Surrogate-model predictions

ML-r²SCAN+rVV10 run on ZnGa2Te4 (100) (I-4) on a SrS (100) (Fm-3m) substrate finished: work of separation = 0.32 J/m²
ML-r²SCAN+rVV10 run on P-421m BaSe3(001) on R-3m BaGeF6(10-10) finished: work of separation = 0.33 J/m²
ML-r²SCAN+rVV10 run on WB2 (0001) (P63/mmc) on a K2Se (111) (Fm-3m) substrate (remark: this method failed a lab check: work of separation) finished: work of separation = 0.48 J/m²
ML-r²SCAN+rVV10 run on R-3m Y2C(0001) on Im-3m V(110) finished: work of separation = 2.83 J/m²
ML-r²SCAN+rVV10 run on LiGa (111) (Fd-3m) on a LaNi2 (100) (Fd-3m) substrate finished: work of separation = 1.82 J/m²
ML-r²SCAN+rVV10 run on HgIn (11-20) (R-3m) on a WTe2 (001) (Pmn21) substrate finished: work of separation = 0.55 J/m²
ML-r²SCAN+rVV10 run on Sr4P2O (110) (I4/mmm) on a HfO2 (10-1) (P21/c) substrate finished: work of separation = 1.13 J/m²
ML-r²SCAN+rVV10 run on Fm-3m HoS(100) on Immm CsO(011) (remark: this method failed a lab check: work of separation) finished: work of separation = 0.46 J/m²
ML-r²SCAN+rVV10 run on R-3c GaF3(10-14) on Pbam Pb3O4(100) finished: work of separation = 1 J/m²
ML-r²SCAN+rVV10 run on Imma BaPbO3(121) on Immm K2PtS2(011) finished: work of separation = 0.61 J/m²
ML-r²SCAN+rVV10 run on Sn(100) on VN(110) (rock salt structure) (remark: this method has passed no lab check, and failed one on pairs that react) finished: work of separation = 1.75 J/m²
ML-r²SCAN+rVV10 run on Rh2P (100) (Fm-3m) on a ZnS (110) (F-43m) substrate (remark: this method failed a lab check: work of separation) finished: work of separation = 2.03 J/m²
ML-r²SCAN+rVV10 run on Ti5Si3 (10-10) (P63/mcm) on an YNi2 (110) (Fd-3m) substrate finished: work of separation = 4.69 J/m²
ML-r²SCAN+rVV10 run on PtTe2 (0001) (P-3m1) on a PrMg (110) (Pm-3m) substrate finished: work of separation = 1.57 J/m²
ML-r²SCAN+rVV10 run on W (100) (Im-3m) on a SiS2 (010) (Ibam) substrate (remark: this method failed a lab check: work of separation) finished: work of separation = 2.31 J/m²
ML-r²SCAN+rVV10 run on Hf (10-10) (P63/mmc) on a Ga2O3 (01-12) (R-3c) substrate (remark: this method failed a lab check: work of separation) finished: work of separation = 3.77 J/m²